Machine-learning estimates, not calculations

Within ML-predicted r²SCAN+rVV10, a film of orthorhombic Pd₃B (001) on orthorhombic Rh₂O₃ (010) (remark: this method failed a lab check: work of separation) is found to have a work of separation of 2.71 J/m². a film of cubic VH₂ (111) on tetragonal KAlF₄ (102) was studied in ML-predicted r²SCAN+rVV10 (remark: this method failed a lab check: work of separation), where its work of separation equals 0.35 J/m². Pmc21 ScAlN2(010) [wurtzite (10-10)] on I4/mmm Ca4Sb2O(001) was studied in ML-predicted r²SCAN+rVV10, where its work of separation equals 1.03 J/m². Within ML-predicted r²SCAN+rVV10, a film of β-Co (110) on cubic Sc₃InN (111) is found to have a work of separation of 3.69 J/m². a film of cubic ScAl₃ (110) on pyrochlore Bi₂Ru₂O₇ (110) was studied in ML-predicted r²SCAN+rVV10, where its work of separation equals 4.07 J/m². Within ML-predicted r²SCAN+rVV10, the Al (111)/Si-ended CoSi (111) interface (remark: this method has passed no lab check, and failed one on pairs that react) is found to have a work of separation of 3.08 J/m². Within ML-predicted r²SCAN+rVV10, a film of monoclinic Nb₆C₅ (111̄) on CsCl-type TiTc (100) is found to have a work of separation of 5.13 J/m². Within ML-predicted r²SCAN+rVV10, a film of trigonal Ag₂F (101̄0) on tetragonal XeF₂ (101) (remark: this method failed a lab check: work of separation) is found to have a work of separation of 0.45 J/m². a film of rhombohedral RbErO₂ (0001) on cubic InAs (111)A was studied in ML-predicted r²SCAN+rVV10, where its work of separation equals 0.29 J/m². a film of hexagonal Mg (101̄1) on cubic NbN (100) was studied in ML-predicted r²SCAN+rVV10, where its work of separation equals 1.78 J/m². a film of cubic BaMoO₃ (110) on orthorhombic PdSe₂ (001) was studied in ML-predicted r²SCAN+rVV10 (remark: this method failed a lab check: work of separation), where its work of separation equals 0.75 J/m². I4/mmm Th2N2Te(103) on Fm-3m SnF3(110) was studied in ML-predicted r²SCAN+rVV10, where its work of separation equals 1.18 J/m².